{"compound": "Na2Mg3PaS6", "space_group": "C2/m", "method": "ML-HSE", "predicted band gap [eV]": 2.39}
{"compound": "In₈PdO₈Br₁₂(021) surface", "space_group": "C2/m", "method": "ML-r²SCAN+rVV10", "ionization energy [eV]": 7.01}
{"compound": "KCrP2O5Se2", "space_group": "C2", "method": "ML-r²SCAN", "hole mass [m_e]": 3.22}
{"compound": "CaHgC₄", "space_group": "Fmmm", "method": "ML-r²SCAN+rVV10, quasi-harmonic to first order", "mean linear thermal expansion at 300 K by r2SCAN [10⁻⁶/K]": 14.0}
{"compound": "Si₁₋ₓGeₓ (x = 0.375)–Si₁₋ₓGeₓ (x = 0.3125) heterointerface, coherently strained to (001)-oriented Si₀.₅₉₃₇₅Ge₀.₄₀₆₂₅", "method": "ML-HSE06 with spin–orbit coupling", "remark": "this method failed a lab check", "electron barrier from the first layer into the second [eV]": -0.05}
{"compound": "RhSbO₄(100) surface", "space_group": "Pnc2", "system": "from the bulk band edges", "method": "ML-r²SCAN", "ionization energy [eV]": 6.62}
{"compound": "Pm-3m SrTiO3(100) on P-6m2 GaSe(0001)", "method": "ML-r²SCAN+rVV10 with HSE06 band edges", "valence offset (film less substrate) [eV]": -1.22}
{"compound": "Ibam SiS2(010) on P4/nmm PrSF(001)", "method": "ML-r²SCAN+rVV10 with HSE06 band edges", "remark": "4f levels left out", "valence offset (film less substrate) [eV]": -0.22}
{"compound": "La₃CBi(011) surface", "space_group": "Cmmm", "method": "ML-r²SCAN", "work function [eV]": 2.63}
{"compound": "In₅Ga₅As₂N₁₂", "space_group": "Cmc2₁", "method": "ML-r²SCAN", "static permittivity": 14.0}
{"compound": "Tl₂HfSe₃", "space_group": "P2₁/m", "system": "Fe replacing Hf, in the growth that favours it most", "method": "ML-r²SCAN+rVV10 with HSE06 band edges", "remark": "further charges may be stable", "formation energy with Fermi level in mid gap [eV]": 0.05}
{"compound": "Mo₃B₂(110) [P4/mbm] on top of ZrS₂(0001) [P3̄m1]", "method": "ML-r²SCAN+rVV10 with HSE06 band edges", "remark": "this method failed a lab check", "electron barrier [eV]": 0.24}
{"compound": "double-layer HfNBr", "method": "ML-r²SCAN+rVV10", "remark": "this method failed a lab check", "work of separation [J/m²]": 0.254}
{"compound": "crystalline Ta3MoN4 on amorphous Al2O3", "method": "ML-r²SCAN", "remark": "a learned potential made the glass; this method failed a lab check", "effective work function [eV]": 5.09}
{"compound": "gold", "system": "dilute Cu dopant", "method": "ML-r²SCAN", "heat of solution from its element [eV]": 0.02}
{"compound": "P21/m ZrS3(001) on Pnma LaScO3(100)", "method": "ML-r²SCAN+rVV10 with HSE06 band edges", "valence offset (film less substrate) [eV]": 0.06}
{"compound": "SrCaAs(100) surface", "space_group": "P4₂/mmc", "method": "ML-r²SCAN", "work function [eV]": 2.50}
{"compound": "WO₃(NO)(NO₃)", "space_group": "Cm", "method": "ML-r²SCAN+rVV10", "mean electron mass [m_e]": 4.2}
{"compound": "TiVRe2", "space_group": "Fm-3m", "method": "ML-r²SCAN", "energy of formation [eV/atom]": -0.47}
{"compound": "TiGa₂GeO₇", "space_group": "Pnnm", "system": "Ga–Ti antisite pair, charge: 0", "method": "ML-r²SCAN", "energy to exchange two nearby atoms [eV]": 0.51}
{"compound": "Y₅Tl₂B₈(011̄2) surface", "space_group": "R3̄m", "method": "ML-r²SCAN", "adsorption energy of H by r2SCAN [eV]": -1.09}
{"compound": "AuSn(101̄0) [P6₃/mmc] on top of Sb₂Te₃(0001) [R3̄m]", "method": "ML-r²SCAN+rVV10 with HSE06 band edges", "remark": "this method failed a lab check", "electron barrier [eV]": -0.25}
{"compound": "Hf", "space_group": "P63/mmc", "system": "dilute Pt solute", "method": "ML-r²SCAN", "heat of solution from its element [eV]": -0.97}
{"compound": "Sr₂ZnMoO₆", "space_group": "R3", "method": "ML-r²SCAN", "static permittivity": 30.3}